Estimated by a model fitted to DFT

- diamond cubic Si in Fd-3m, Co_i-F_i complex: ML-estimated HSE06 association energy for Co_i(+1) + F_i(-1) → Co_i–F_i(0) 0.95 eV
- monoclinic HfO2, nearest-neighbour pair of N at a site normally held by O and the Sn-on-Hf substitution: ML-HSE06 energy released by the reaction N_O(+2) + Sn_Hf(0) → N_O–Sn_Hf(+2) 0.39 eV
- corundum (Al2O3), complex of Mg substituting for Al and the F interstitial at nearest-neighbour separation: surrogate HSE06 binding energy (positive if they attract) (Fermi level at mid-gap) -0.1 eV
- crystalline InGaZnO4, with Ga and Zn ordered in rows, nearest-neighbor pair of a missing Ga atom and Y in place of one Zn atom: ML-predicted HSE06 E_B (neutral) 2.07 eV
- α-quartz SiO2, Na atom at an interstitial site beside a Cu interstitial: ML-predicted HSE06 Fermi-level-dependent binding energy at the conduction band's bottom -0.01 eV
- 2H-WS2 in P63/mmc, Al on W's site next to C on S's site: estimated HSE06 binding energy, neutral complex from neutral partners 0.35 eV
- monoclinic ZrO2, Ta on Zr's site next to interstitial C: estimated HSE06 complex binding energy, Ta_Zr(+1) + C_i(+1) → Ta_Zr–C_i(+2) -0.01 eV
- β-Ga2O3, As atom occupying an O site next to Cl at an O site: ML-estimated HSE06 binding energy associated with As_O(-1) + Cl_O(+1) → As_O–Cl_O(0) 0.51 eV
- wurtzite GaN, 1NN complex of the Li_i defect with the Nb-on-Ga substitution: surrogate HSE06 pair binding energy at total charge +3 -0.79 eV
- 4H-SiC, S at a site normally held by Si and In at a site normally held by Si side by side: ML-estimated HSE06 complex binding energy, In_Si(-1) + S_Si(+2) → In_Si–S_Si(+1) 1.06 eV
- bulk hexagonal BN, C on N's site next to Mg on B's site: ML-estimated HSE06 complex binding energy for total charge -2 -1.58 eV
- zinc-blende InP, interstitial K atom immediately neighbouring Ge substituting for In: estimated HSE06 pair binding energy (Ge_In(+1) + K_i(+1) → Ge_In–K_i(+2)) -0.28 eV
- α-quartz GeO2 in P3121, complex formed by substitutional Ta on the Ge site and the vanadium interstitial: ML-DFT-HSE06 pairing energy for Ta(Ge)[+1] + vanadium(i)[0] → (Ta(Ge)–vanadium(i))[+1] (isolated defects minus complex) 0.63 eV
- 2H-AlN, nearest-neighbor pair of an extra, interstitial N atom and Na at an Al site: ML-estimated HSE06 binding energy (positive if they attract) (Na_Al(-1) + N_i(+1) → Na_Al–N_i(0)) 2.19 eV
- hexagonal La2O3 in P-3m1, N_O-Si_La complex: surrogate HSE06 binding energy (positive if they attract) (N_O(-1) + Si_La(+1) → N_O–Si_La(0)) 0.58 eV
- beta-Si3N4 in P63/m, Zr substituting for Si next to the O_i defect: ML-predicted HSE06 binding energy (positive if they attract) (Zr_Si(0) + O_i(0) → Zr_Si–O_i(0)) 0.95 eV
- zinc-blende GaAs, Na on Ga's site next to Ti on Ga's site: surrogate HSE06 charge-neutral pair binding energy 1.06 eV